At the ML model of a dielectric-dependent hybrid + spin-orbit coupling level, a β-(AlₓIn₁₋ₓ)₂O₃ (x = 0.75)/β-(AlₓGa₁₋ₓ)₂O₃ (x = 0.375) heterostructure on a (010) β-Al₀.₅Ga₁.₅O₃ substrate (remark: this method failed a lab check) shows an electron barrier from the first layer into the second of 0.03 eV.
At the ML model of a dielectric-dependent hybrid + spin-orbit coupling level, a strontium stannate/KTaₓNb₁₋ₓO₃ (x = 0.75) heterostructure on a (001) SrHf₀.₂₅Ti₀.₇₅O₃ substrate (remark: this method failed a lab check) shows an electron barrier from the first layer into the second of -0.58 eV.
At the ML model of a dielectric-dependent hybrid + spin-orbit coupling level, LaAl0.25Sc0.75O3/Na0.5Ag0.5SbO3 on NdGaO3(001) (remark: this method failed a lab check) shows an electron barrier from the first layer into the second of -4.04 eV.
At the ML model of a dielectric-dependent hybrid + spin-orbit coupling level, LaYO3/La0.5Y0.5LuO3 on BaSn0.5Ti0.5O3(001) (remark: this method failed a lab check) shows an electron barrier from the first layer into the second of -0.07 eV.
According to an ML model of a dielectric-dependent hybrid + spin-orbit coupling, Ba0.5Pb0.5TiO3/KNb0.5Sb0.5O3 on KTaO3(001) (remark: this method failed a lab check) has an electron barrier from the first layer into the second of 0.72 eV.
At the ML model of a dielectric-dependent hybrid + spin-orbit coupling level, Ba0.5Sr0.5TiO3/Ba0.5Ca0.5SnO3 on LaScO3(001) (remark: this method failed a lab check) shows an electron barrier from the first layer into the second of -0.16 eV.
According to an ML model of a dielectric-dependent hybrid + spin-orbit coupling, β-Al0.75In0.25GaO3/β-Al1.5In0.5O3 on β-Al1.25Ga0.75O3(010) (remark: this method failed a lab check) has an electron barrier from the first layer into the second of 0.27 eV.
According to an ML model of a dielectric-dependent hybrid + spin-orbit coupling, a β-(AlₓGa₁₋ₓ)₂O₃ (x = 0.625)/β-Ga₂O₃ heterostructure on a (010) β-Al₀.₅In₀.₂₅Ga₁.₂₅O₃ substrate (remark: this method failed a lab check) has an electron barrier from the first layer into the second of -1.27 eV.
At the ML model of a dielectric-dependent hybrid + spin-orbit coupling level, β-Al0.5In0.25Ga1.25O3/β-Al0.75In0.25GaO3 on β-Al0.75Ga1.25O3(001) (remark: this method failed a lab check) shows an electron barrier from the first layer into the second of 0.26 eV.
According to an ML model of a dielectric-dependent hybrid + spin-orbit coupling, a CaSnₓTi₁₋ₓO₃ (x = 0.5)/lead titanate heterostructure on a (001) NdGaO₃ substrate (remark: this method failed a lab check) has an electron barrier from the first layer into the second of -1.33 eV.
At the ML model of a dielectric-dependent hybrid + spin-orbit coupling level, a β-Al₁.₅In₀.₂₅Ga₀.₂₅O₃/β-AlₓIn₁₋ₓGaO₃ (x = 0.75) heterostructure on a (2̄01) β-In₀.₂₅Ga₁.₇₅O₃ substrate (remark: this method failed a lab check) shows an electron barrier from the first layer into the second of -0.46 eV.
At the ML model of a dielectric-dependent hybrid + spin-orbit coupling level, a potassium niobate/SrₓPb₁₋ₓTiO₃ (x = 0.5) heterostructure on a (001) SrSnO₃ substrate (remark: this method failed a lab check) shows an electron barrier from the first layer into the second of 0.51 eV.
According to an ML model of a dielectric-dependent hybrid + spin-orbit coupling, LaAl0.75Lu0.25O3/CaZrO3 on YScO3(001) (remark: this method failed a lab check) has an electron barrier from the first layer into the second of -0.51 eV.
At the ML model of a dielectric-dependent hybrid + spin-orbit coupling level, LaGaO3/AgTaO3 on K0.5Ag0.5TaO3(001) (remark: this method failed a lab check) shows an electron barrier from the first layer into the second of -1.69 eV.
At the ML model of a dielectric-dependent hybrid + spin-orbit coupling level, a β-AlInₓGa₁₋ₓO₃ (x = 0.25)/β-(AlₓGa₁₋ₓ)₂O₃ (x = 0.75) heterostructure on a (2̄01) β-Al₁.₅Ga₀.₅O₃ substrate (remark: this method failed a lab check) shows an electron barrier from the first layer into the second of 0.73 eV.
According to an ML model of a dielectric-dependent hybrid + spin-orbit coupling, an YAlₓSc₁₋ₓO₃ (x = 0.5)/strontium germanate heterostructure on a (001) K₀.₅Ag₀.₅NbO₃ substrate (remark: this method failed a lab check) has an electron barrier from the first layer into the second of -4.04 eV.
According to an ML model of a dielectric-dependent hybrid + spin-orbit coupling, an yttrium orthoaluminate/lead titanate heterostructure on a (001) LaGa₀.₅Sc₀.₅O₃ substrate (remark: this method failed a lab check) has an electron barrier from the first layer into the second of -3.11 eV.
At the ML model of a dielectric-dependent hybrid + spin-orbit coupling level, a lead titanate/LaScₓLu₁₋ₓO₃ (x = 0.25) heterostructure on a (001) GdScO₃ substrate (remark: this method failed a lab check) shows an electron barrier from the first layer into the second of 3.45 eV.
At the ML model of a dielectric-dependent hybrid + spin-orbit coupling level, a Ca₀.₅Pb₀.₅Zr₀.₅Ge₀.₅O₃/potassium tantalate heterostructure on a (001) SrTiO₃ substrate (remark: this method failed a lab check) shows an electron barrier from the first layer into the second of -1.88 eV.
According to an ML model of a dielectric-dependent hybrid + spin-orbit coupling, a Ba₀.₅Ca₀.₅Zr₀.₇₅Hf₀.₂₅O₃/LaAlₓSc₁₋ₓO₃ (x = 0.25) heterostructure on a (001) Ba₀.₅Pb₀.₅SnO₃ substrate (remark: this method failed a lab check) has an electron barrier from the first layer into the second of 1.03 eV.
At the ML model of a dielectric-dependent hybrid + spin-orbit coupling level, a strontium stannate/BiGaO₃ heterostructure on a (001) LSAT substrate (remark: this method failed a lab check) shows an electron barrier from the first layer into the second of 0.14 eV.
At the ML model of a dielectric-dependent hybrid + spin-orbit coupling level, a β-Al₀.₂₅In₀.₅Ga₁.₂₅O₃/β-AlInₓGa₁₋ₓO₃ (x = 0.25) heterostructure on a (2̄01) β-AlGaO₃ substrate (remark: this method failed a lab check) shows an electron barrier from the first layer into the second of 0.74 eV.
At the ML model of a dielectric-dependent hybrid + spin-orbit coupling level, LaScO3/AgNbO3 on CaZr0.75Ti0.25O3(001) (remark: this method failed a lab check) shows an electron barrier from the first layer into the second of -3.18 eV.
At the ML model of a dielectric-dependent hybrid + spin-orbit coupling level, KNbO3/Ba0.5Ca0.5HfO3 on PbSn0.75Ti0.25O3(001) (remark: this method failed a lab check) shows an electron barrier from the first layer into the second of 2.70 eV.
At the ML model of a dielectric-dependent hybrid + spin-orbit coupling level, a β-AlInₓGa₁₋ₓO₃ (x = 0.25)/β-AlGaO₃ heterostructure on a (010) β-Al₀.₅Ga₁.₅O₃ substrate (remark: this method failed a lab check) shows an electron barrier from the first layer into the second of 0.51 eV.
At the ML model of a dielectric-dependent hybrid + spin-orbit coupling level, CaZrO3/Ba0.5Pb0.5ZrO3 on BaZr0.75Sn0.25O3(001) (remark: this method failed a lab check) shows an electron barrier from the first layer into the second of -0.61 eV.
At the ML model of a dielectric-dependent hybrid + spin-orbit coupling level, a BaHfₓTi₁₋ₓO₃ (x = 0.75)/lanthanum scandate heterostructure on a (001) LaSc₀.₂₅In₀.₇₅O₃ substrate (remark: this method failed a lab check) shows an electron barrier from the first layer into the second of 1.75 eV.
According to an ML model of a dielectric-dependent hybrid + spin-orbit coupling, BiLuO3/LaScO3 on PrScO3(001) (remark: this method failed a lab check) has an electron barrier from the first layer into the second of 1.57 eV.
At the ML model of a dielectric-dependent hybrid + spin-orbit coupling level, a β-AlInₓGa₁₋ₓO₃ (x = 0.5)/β-AlGaO₃ heterostructure on a (001) β-Al₁.₅In₀.₅O₃ substrate (remark: this method failed a lab check) shows an electron barrier from the first layer into the second of 0.77 eV.
At the ML model of a dielectric-dependent hybrid + spin-orbit coupling level, β-AlGaO3/β-Al0.25In0.5Ga1.25O3 on β-Al0.75Ga1.25O3(−201) (remark: this method failed a lab check) shows an electron barrier from the first layer into the second of -1.02 eV.
At the ML model of a dielectric-dependent hybrid + spin-orbit coupling level, BaTiO3/CaHf0.25Sn0.75O3 on AgNbO3(001) (remark: this method failed a lab check) shows an electron barrier from the first layer into the second of 1.58 eV.
At the ML model of a dielectric-dependent hybrid + spin-orbit coupling level, a Sr₀.₅Ca₀.₅Zr₀.₅Ti₀.₅O₃/silver niobate heterostructure on a (001) GdScO₃ substrate (remark: this method failed a lab check) shows an electron barrier from the first layer into the second of -1.38 eV.